{"formula": "Sc6Al5Ga2Ni2Ag4", "sg": "Pm, monoclinic", "xc": "ML-r²SCAN", "lowest plasmon energy [eV]": 14}
{"formula": "Hf6Zn5Ge", "sg": "Immm, orthorhombic", "xc": "ML-r²SCAN", "lowest plasmon energy [eV]": 16}
{"formula": "Ba3La4YSe2S6", "sg": "P63/mmc", "xc": "ML-r2SCAN+rVV10", "lowest plasmon energy [eV]": 7}
{"formula": "HfNbSi", "sg": "I4/mmm, tetragonal", "xc": "ML-r²SCAN", "lowest plasmon energy [eV]": 19}